OsBr4 (osmium tetrabromide) (space group Pbca) / ML-r2SCAN+rVV10 / universal elastic anisotropy index 1.09
Mg2SrO3 (space group Cc), (010) surface / ML-r²SCAN / predicted energy gap at the surface 3.10 eV
TaIn2Ag2As4RhO18 (space group R3m) / ML-r²SCAN / zero-point vibrational energy (ZPVE) 70.0 meV/atom
SnInS2 (space group I-42m), at 300 K / ML-r2SCAN+rVV10 / frequency ω at which the normalized cumulative κ_L reaches 90% 107 cm^-1
C2/m As2Te3(100) on P63/mmc InGaO3(0001) / ML-r2SCAN+rVV10 with HSE06 band edges / CBO (As2Te3 − InGaO3) 0.20 eV
In2WO6 (space group P321) / ML-r²SCAN / polaronic binding energy of a conduction electron 166 meV
V6SiC4 (space group Cmcm) / ML-r²SCAN / maximum on-site magnetic moment 0.338 μ_B
K4CoP2S8 (space group P-1) / ML-r2SCAN+rVV10 / universal elastic anisotropy index 1.48